This document contains no calculations or measurements, only machine-learned estimates of what each named method would give. Some random noise has been added.

Here the E_bind for neutral defects (isolated defects minus complex) for a W-on-Ti substitution neighboring Zr at an interstitial site (W_Ti–Zr_i) in rutile (O2Ti) is given by ML-estimated HSE06 as about 1.21 eV.
Next is the P_O–Hf_Y center in cubic Y2O3 (Ia-3), where ML-estimated HSE06 puts the binding energy (positive if they attract) (between neutral defects) at about 3.75 eV.
For reference, the ML-estimated HSE06 pair binding energy (energy cost of separating the pair) for neutral defects for a defect pair of a vacancy on the Sn sublattice and Ti on the Sn site in rutile SnO$_2$ (P4$_2$/mnm) is about 0.5 eV.
With the ML-estimated HSE06 functional, the association energy (neutral pair from neutral constituents, isolated defects minus complex) for a vacancy of S next to Re on Mo's site in 2H-MoS2 (P63/mmc) works out to 0.74 eV.
Our ML-estimated HSE06 estimate of the complex binding energy for neutral defects (isolated defects minus complex) for Nb on Sc's site next to Te on O's site in cubic Sc2O3 (Ia-3) is -0.1 eV.
ML-estimated HSE06 | N on O's site next to interstitial Fe in Cu2O (Pn-3m) | pairing energy for neutral pair from neutral constituents (positive if bound) | 2.25 eV
The ML-estimated HSE06 value of the binding energy (positive if they attract) (between neutral defects) for W on Zr's site next to interstitial Fe in HfZrO4 (Pc, an ordered alloy) is 3.79 eV.
In the ML-estimated HSE06 description of the Sb–N complex (Sb_O–N_O) in magnesium oxide, the binding energy (positive if they attract) (between neutral defects) is 0.79 eV.
Next is Br on As's site next to Ti on Ga's site in zinc-blende GaAs (F-43m), where ML-estimated HSE06 puts the binding energy E_b (positive means attraction) for neutral pair from neutral constituents at 0.44 eV.
For a complex of a Ce vacancy and substitutional Y on the Ce site (V_Ce–Y_Ce) in ceria (CeO2), the binding energy (positive if they attract) (between neutral defects) expected from ML-estimated HSE06 is -0.5 eV.
For a pair made of interstitial zinc and interstitial zirconium in zircon-type hafnium orthosilicate, the pair binding energy (neutral pair from neutral constituents, positive = bound) at the ML-estimated HSE06 level of theory is about -0.33 eV.
If ML-estimated HSE06 is used for Bi on Al's site next to interstitial Pd in zinc-blende AlAs (F-43m), the resulting binding energy E$_b$ (neutral defects, > 0 is attractive) is 0.36 eV.
The binding energy for neutral pair from neutral constituents (positive = bound) that ML-estimated HSE06 assigns to the Bi-P pair (Bi$_{\mathrm{Cu}}$–P$_{\mathrm{O}}$) in cubic red copper oxide (Pn$\bar{3}$m) is 1.43 eV.
Within ML-estimated HSE06, the association energy (isolated defects minus complex) for neutral defects for substitutional In on the Hf site next to substitutional Si on the O site in hafnium dioxide (HfO2) (Pca2_1) comes to about 2.0 eV.
For palladium incorporated on the tungsten sublattice paired with the cobalt interstitial (Pd_W–Co_i) in 2H-tungsten diselenide (P6_3/mmc), the ML-estimated HSE06 binding energy (positive if they attract) (between neutral defects) is 1.49 eV.
ML-estimated HSE06 binding energy of the complex (neutral defects, positive = bound) for an O–Co defect pair (O_{i}–Co_{i}) in ceria (ceric oxide): 1.5 eV.
The ML-estimated HSE06 value of the E_bind for neutral defects (energy released on pairing) for a nearest-neighbor Nb_{Ga}–Cl_{As} pair in zinc-blende AsGa (F4̄3m) is 0.24 eV.
Entry for the Se_Sb-B_Ga associate in gallium antimonide-I: ML-estimated HSE06 pairing energy (neutral defects, isolated defects minus complex) = -0.3 eV.
